Estimated by a model fitted to DFT

| Formula | Method | Remark | Work of separation [J/m²] |
|---|---|---|---|
| rhombohedral Sb2Te3(0001)/trigonal Mg4Nb2O9(0001) stack | ML-predicted r2SCAN+rVV10 | - | 0.4 |
| C2/c Cu6Sn5(001) on R3m GeTe(11-20) | ML-predicted r2SCAN+rVV10 | this method failed a lab check: work of separation | 1.1 |
| cubic CoSi(100)/orthorhombic In4Te3(010) stack | ML-predicted r2SCAN+rVV10 | this method failed a lab check: work of separation | 0.9 |
| Pm-3m YbIn(110) on F-43m ScNiBi(110) | ML-predicted r2SCAN+rVV10 | this method failed a lab check: work of separation | 1.8 |
| tetragonal YSi2(001)/cubic V3Sn(100) stack | ML-predicted r2SCAN+rVV10 | - | 2.9 |
| cubic Au(111)/hexagonal V2AlC(0001) stack | ML-predicted r2SCAN+rVV10 | - | 4.4 |
| tetragonal Sr2Nb5O9(001)/cubic CoGa(110) stack | ML-predicted r2SCAN+rVV10 | - | 1.7 |
| orthorhombic Pd2B(101)/hexagonal Ta4AlC3(0001) stack | ML-predicted r2SCAN+rVV10 | - | 4.5 |
| cubic CdTe(110)/orthorhombic Sc2Te3(001) stack | ML-predicted r2SCAN+rVV10 | - | 0.4 |
| cubic Nb3Ge(100)/cubic C(100) stack | ML-predicted r2SCAN+rVV10 | this method failed a lab check: work of separation | 5.3 |
| F-43m NiMnSb(100) on Pnma Cr3C2(101) | ML-predicted r2SCAN+rVV10 | - | 3.6 |
| AgMg(110) bonded to Ta2C(01−11) | ML-predicted r2SCAN+rVV10 | this method has passed no lab check, and failed one on pairs that react | 2.3 |
| tetragonal RuO2(110)/orthorhombic Na2PtO2(001) stack | ML-predicted r2SCAN+rVV10 | this method failed a lab check: work of separation | 1.1 |
| tetragonal CuAu(001)/orthorhombic Na2PtO2(011) stack | ML-predicted r2SCAN+rVV10 | this method failed a lab check: work of separation | 0.7 |
| cubic Pt(100)/monoclinic Y2Si2O7(110) stack | ML-predicted r2SCAN+rVV10 | this method failed a lab check: work of separation | 1.2 |
| tetragonal YSi2(101)/tetragonal CrO2(100) stack | ML-predicted r2SCAN+rVV10 | - | 2.6 |
| hexagonal Ta2AlC(0001)/cubic Li2Se(111) stack | ML-predicted r2SCAN+rVV10 | this method failed a lab check: work of separation | 1 |
| I4/mmm Mn2Au(001) on P42/mnm MgSb2O6(001) | ML-predicted r2SCAN+rVV10 | this method failed a lab check: work of separation | 4 |
| hexagonal Re(10-10)/tetragonal Pd4S(100) stack | ML-predicted r2SCAN+rVV10 | - | 4.3 |
| Pnma Sr3GeO(010) on P63mc BeO(11-20) | ML-predicted r2SCAN+rVV10 | - | 1.1 |
| tetragonal In(001)/rhombohedral Bi3Se4(0001) stack | ML-predicted r2SCAN+rVV10 | - | 0.4 |
| hexagonal Ho(10-10)/tetragonal Ba3In2O6(001) stack | ML-predicted r2SCAN+rVV10 | this method failed a lab check: work of separation | 2.2 |
| P42/mnm RuO2(100) on R-3m CuRhO2(01-12) | ML-predicted r2SCAN+rVV10 | this method failed a lab check: work of separation | 2 |
| I4/mcm Ni2B(101) on P63/mmc PdTe(10-10) | ML-predicted r2SCAN+rVV10 | - | 2.2 |
| NiAl(110) on BeO(11−20) (wurtzite structure) | ML-predicted r2SCAN+rVV10 | this method failed a lab check: a work of adhesion's change between two substrates | 0.5 |
| Fd-3m LaPt2(111) on Fm-3m Al(100) | ML-predicted r2SCAN+rVV10 | - | 2.8 |
| Fm-3m Pt(110) on P42/mnm Ti2N(110) | ML-predicted r2SCAN+rVV10 | - | 6.8 |
| tetragonal V8N(100)/orthorhombic BaPbO3(001) stack | ML-predicted r2SCAN+rVV10 | this method failed a lab check: work of separation | 5.3 |
| Pnma IrSi(011) on Pnma PdSi(011) | ML-predicted r2SCAN+rVV10 | - | 3.6 |
| AgMg(110) on SnO2(110) (rutile structure) | ML-predicted r2SCAN+rVV10 | this method failed a lab check: a work of adhesion's change between two substrates | 2 |
| hexagonal V2AlC(0001)/orthorhombic CaNb2O6(100) stack | ML-predicted r2SCAN+rVV10 | this method failed a lab check: work of separation | 0.4 |
| Al3Sc(111) bonded to CoSi2(110) | ML-predicted r2SCAN+rVV10 | this method has passed no lab check, and failed one on pairs that react | 2.8 |